Surrogate-model predictions

Q: What does estimated HSE06 give for Fe on Si's site next to interstitial Na in alpha-quartz SiO2 in P3221 (remark: shallow levels aren't counted)?
A: The 0/-2 level relative to the VBM is 7.31 eV.

Q: What does surrogate HSE06 give for As on S's site next to Hf on W's site in 2H-WS2 in P63/mmc (remark: shallow levels aren't counted)?
A: The transition level above valence band (-1/-2) is 0.91 eV.

Task: estimate the ML-predicted HSE06 result for F on P's site next to Se on P's site in 3C-GaP (remark: shallow levels aren't counted).
Answer: energy of the +1/-1 transition above the valence band top 1.62 eV

Q: What does estimated HSE06 give for Hf replacing a Si atom next to a K interstitial in orthorhombic Si2N2O (remark: shallow levels aren't counted)?
A: The location of ε(+1/-1) above the valence band edge is 4.86 eV.